Estimates for ideal, clean interfaces

crystal	method	remark	work of separation [J/m2]
Ga(010) coating on ZrO₂(100) (polar orthorhombic hafnia structure)	surrogate r2SCAN+rVV10	this method failed a lab check: a work of adhesion's change between two substrates	0.9
Pm-3m SrTl(100) on Pm-3m LuMg(100)	surrogate r2SCAN+rVV10	-	2.26
Cc Cu2GeS3(010) on I-42m Ag2BaGeS4(110)	surrogate r2SCAN+rVV10	-	0.79
P-3m1 Mg₃Nb₆O₁₁(10-10) with an Imma BaAg₂(011) overlayer	surrogate r2SCAN+rVV10	this method failed a lab check: work of separation	1.24
P2/c ScNbO₄(110) with a F-43m BeSe(100) overlayer	surrogate r2SCAN+rVV10	-	1.43
I4/mmm Gd₂BiO₂(101) with an I4/mmm TiAl₃(112) overlayer	surrogate r2SCAN+rVV10	-	1.3
P6₃/mmc Zn(0001) with a Pbcn Mo₂C(111) overlayer	surrogate r2SCAN+rVV10	-	2.88
Tl(0001) on Sc-ended ScB2(0001) (aluminium diboride structure)	surrogate r2SCAN+rVV10	this method has passed no lab check, and failed one on pairs that react	1.85
P-4m2 InGaSb₂(112) [zincblende (110)] with a Pa-3 PdAs₂(100) overlayer	surrogate r2SCAN+rVV10	this method failed a lab check: work of separation	1.09
P-3m1 CaMg₂Bi₂(0001) with an I4₁md NbP(001) overlayer	surrogate r2SCAN+rVV10	this method failed a lab check: work of separation	2
Pm-3m LaSn₃(100) with a P6₂22 NbGe₂(10-10) overlayer	surrogate r2SCAN+rVV10	-	2.05
Os(0001) coating on Al₂O₃(100) (β-gallia structure)	surrogate r2SCAN+rVV10	this method failed a lab check: a work of adhesion's change between two substrates	0.72
Pnma SrY₂O₄(001) with a Pmn2₁ Ag₃PS₄(100) overlayer	surrogate r2SCAN+rVV10	-	0.79
P63/mmc Mg(0001) on P-3m1 SrMg2Sb2(10-11)	surrogate r2SCAN+rVV10	this method failed a lab check: work of separation	0.57
P6/mmm LaGa₂(10-12) with a Pm-3m Ni₃Si(110) overlayer	surrogate r2SCAN+rVV10	-	3.38
R-3m PtCoO₂(11-20) with a P6₃/mmc Nb₂AlC(10-10) overlayer	surrogate r2SCAN+rVV10	-	2.44
P2₁/c La₂Si₂O₇(011) with a F-43m ZnS(110) overlayer	surrogate r2SCAN+rVV10	-	0.75
Pm-3m RuAl(110) with a P2₁3 CoSi(110) overlayer	surrogate r2SCAN+rVV10	-	4.45
I-42d CdSnAs₂(101) with a Cmmm Ta₅B₆(010) overlayer	surrogate r2SCAN+rVV10	this method failed a lab check: work of separation	1.68
Cmcm SrSn(001) on Fm-3m Ag(111)	surrogate r2SCAN+rVV10	-	1.29
I4/mcm CuAl₂(110) with an I4/mcm TiSb₂(101) overlayer	surrogate r2SCAN+rVV10	-	1.58
R-3m PdCoO₂(01-15) with a F-43m NiMnSb(110) overlayer	surrogate r2SCAN+rVV10	-	2.72
Immm Nb₃B₄(001) with a P4₂/mnm RuO₂(101) overlayer	surrogate r2SCAN+rVV10	-	4.43
Pm-3n Mo3Ga(100) on Pnma Co2Si(100)	surrogate r2SCAN+rVV10	-	5.03
Pm-3n Nb₃Sn(110) with a P6₃/mmc Mg(0001) overlayer	surrogate r2SCAN+rVV10	-	2.52
CuZn(110) coating on C-terminated W₂C(110) (ζ-Fe2N type)	surrogate r2SCAN+rVV10	this method has passed no lab check, and failed one on pairs that react	2.65
P2₁/m ZrS₃(001) with a P2₁/c Pd₇Se₂(001) overlayer	surrogate r2SCAN+rVV10	this method failed a lab check: work of separation	0.71
Fm-3m BaS(100) with an I4/mcm Zr₂Ni(110) overlayer	surrogate r2SCAN+rVV10	this method failed a lab check: work of separation	1.41
Fm-3m Tl₂PtCl₆(111) with a Pm-3m Ti₃AlN(111) overlayer	surrogate r2SCAN+rVV10	this method failed a lab check: work of separation	2.39
Pnma NiSi(001) on Fm-3m ZrB12(100)	surrogate r2SCAN+rVV10	-	3.15
I-42m Cu₂ZnSiTe₄(001) with an Ibam SiSe₂(010) overlayer	surrogate r2SCAN+rVV10	-	0.45
P63/mmc C(0001) on P63/mmc Pm(0001)	surrogate r2SCAN+rVV10	-	0.49